At the ML-r²SCAN+D4 level, K7Br8 (C2/m) shows a theoretical density of 2.71 g/cm³. According to ML-r2SCAN, Hf6TaIn (R-3m) has a theoretical density of 13.2 g/cm³.